Rough figures, taken from calculations and perturbed at random.

The approximate HSE acceptor ionization energy (0/-) for a substitutional Sr impurity at the La site complexed with a substitutional Ca impurity at the La site (Sr_La–Ca_La) in rhombohedral lanthanum aluminium oxide is about -0.1 eV.
The E(+/0) - E_VBM obtained with approximate HSE for a substitutional Zr impurity at the Al site complexed with a substitutional Ti impurity at the Al site (Zr_Al–Ti_Al) in α-aluminum(III) oxide (#167) is 5.00 eV.
Within approximate r²SCAN, the E(2+/+) - E_VBM for an oxygen–lanthanum divacancy (V_O–V_La) in rhombohedral lanthanum aluminium oxide (#167) comes to 0.1 eV.
The predicted E(2+/+) - E_VBM for H in an interstitial position complexed with a substitutional W impurity at the In site (H_i–W_In) in monoclinic indium gallium zinc oxide (#10, an ordered alloy) (remark: at or just beyond a band edge in HSE06), using approximate HSE, is about 3.14 eV.
Using approximate HSE, we find that the E(+/0) - E_VBM for a substitutional S impurity at the N site complexed with a substitutional Li impurity at the Al site (S_N–Li_Al) in aluminium nitride is 0.34 eV.
The value we adopt for the approximate HSE E(+/-) - E_VBM of an O interstitial complexed with a substitutional Zr impurity at the La site (O_i–Zr_La) in A-type lanthanum sesquioxide is 1.96 eV.
Next is Li in an interstitial position complexed with a substitutional Sc impurity at the Hf site (Li_i–Sc_Hf) in monoclinic hafnium(IV) oxide (remark: some electrons of Sc_Hf–Li_i(-1) may be the host's own), where approximate HSE puts the acceptor ionization energy (0/-) at 5.7 eV.
Approximate PBE0 E(+/0) - E_VBM for a substitutional Zr impurity at the Y site (Zr_Y) in cubic yttrium sesquioxide (#206): about 5.1 eV.
For a substitutional C impurity at the O site complexed with a substitutional C impurity at the O site (C_O–C_O) in monoclinic hafnium(IV) oxide (#14) (remark: a level of C_O–C_O may be missing), approximate r²SCAN gives the E(2-/4-) - E_VBM as 3.63 eV.
For the E(-/2-) - E_VBM for the Hf vacancy complexed with a substitutional Ti impurity at the Hf site (V_Hf–Ti_Hf) in monoclinic hafnium(IV) oxide (remark: the host may rearrange around Ti_Hf–v_Hf(-1); the host may rearrange around Ti_Hf–v_Hf(-2); Ti_Hf–v_Hf can rearrange into a lower defect), the approximate PBE0 value is 2.10 eV.
The short answer is that the approximate HSE acceptor ionization energy (0/-) for a substitutional Zr impurity at the Ga site complexed with a substitutional Li impurity at the Ga site (Zr_Ga–Li_Ga) in β-gallium sesquioxide (#12) is about 1.5 eV.
For a system consisting of a substitutional Sn impurity at the Al site (Sn_Al) in aluminium nitride, the approximate r²SCAN E(+/-) - E_VBM is 3.8 eV.
The predicted E(+/0) - E_VBM for C on N's site next to P on Si's site in beta-Si3N4 (P63/m), using approximate HSE, is 1.63 eV.
